formula	space group	method	remark	result
BaSiB2Se6	P1, #1	ML-r²SCAN	-	bulk modulus 43 GPa
C7H9NO3	P-1, #2	ML-r2SCAN+rVV10	-	hole mass 8 m_e
β-AlGaO3/β-Al0.75Ga1.25O3 on β-Lu2O3(001)	-	an ML model of a dielectric-dependent hybrid+SOC	this method failed a lab check	electron barrier from the first layer into the second -0.2 eV
ZnS0.125Se0.375Te0.5/GaAs heterojunction, (001) orientation, at the in-plane lattice constant of InAs	-	ML-HSE06+SOC	this method failed a lab check	hole barrier from the first layer into the second -0.6 eV
film of Fm-3m VH2 (111) on Cmc2_1 Si2N2O (010)	-	ML-r2SCAN+rVV10 with HSE06 band edges	this method failed a lab check	electron barrier 4.2 eV
ordered HfScSi0.5Ge0.5	P-62m, #189	ML-r²SCAN	-	formation energy -0.7 eV per atom
MgHfTa2O8	C2/c, #15	ML-r²SCAN	without LO-TO splitting	highest zone-center phonon 858 cm⁻¹
Zr2Ir5TaB2	I41/amd	ML-r²SCAN	-	shear modulus 134 GPa